ML-r²SCAN+U predicts that the (112) surface of Cs2TlCd2F7 (I4/mmm) has an ionisation energy of 6.35 eV. ML-HSE06+SOC gives In0.875Al0.125Sb/InAs on GaSb(110) (remark: this method failed a lab check) a valence band discontinuity ΔE_v (positive if higher in In₀.₈₇₅Al₀.₁₂₅Sb) of 0.90 eV. ML-r²SCAN with HSE06 band edges gives Mg substituting for In in tetragonal In₂S₃ (remark: further charges may be stable) a (0/1-) thermodynamic transition level above the valence band edge of 0.47 eV. ML-r²SCAN+rVV10 gives RbLaO₂ (101̄4) (R3̄m)/SnWO₄ (110) (Pnna) (remark: this method failed a lab check) a work of separation of 0.75 J/m^2. ML-r²SCAN predicts that NaLiBe3O4 (P-1) has a formation energy per atom of -2.59 eV per atom. ML-r²SCAN+rVV10 gives amorphous Ge13Te53Se34 (remark: a learned potential made the glass) a dens. of 5.09 g/cm^3. an ML model of the study of a defect (r²SCAN+rVV10, against HSE06's band edges) gives Sb substituting for Se in InScSe₂ (R3̄m) (remark: further charges may be stable) a formation energy of the defect with the Fermi level at mid-gap, under growth conditions that favour it of 0.49 eV. ML-r²SCAN+rVV10 with HSE06 band edges predicts that single-layer BiOI in contact with Pt₃Sn (111) (remark: this method failed a lab check) has an n-type Schottky barrier of 0.02 eV. ML-r²SCAN+rVV10 with HSE06 band edges gives a B₆O (011̄2) (R3̄m)/BN (110) (F4̄3m) heterostructure a valence band discontinuity ΔE_v (positive if higher in B₆O) of 1.17 eV. ML-r²SCAN+rVV10 gives Cu2PtCl6 (R-3) a predicted E_g of 0.95 eV. ML-r²SCAN with HSE06 band edges predicts that Pt substituting for Si in SnZn₂SiP₄ (I4̄) (remark: further charges may be stable) has a (1+/0) thermodynamic transition level above the valence band edge of 0.44 eV. ML-r²SCAN gives Pd₆Ni₃Co₂Nb (P2/m) a formation energy per atom of -0.09 eV per atom. ML-r²SCAN+rVV10 gives CeCaK₂Se₄ (P2/m) an effective hole mass of 1.53 m₀. ML-r²SCAN on a learned potential's paths gives Ge interstitial migration in PdGe (Pnma) (path: the easiest) a migration energy ΔE_m of 0.39 eV. ML-r²SCAN with HSE06 band edges gives Nb on Si's site in Ba3CaSi2 (Ibam) (remark: further charges may be stable) a (1+/0) thermodynamic transition level above the valence band edge of 0.24 eV. ML-r²SCAN+rVV10 gives TiSrTeO₆ (P312) a formation energy per atom of -2.51 eV per atom.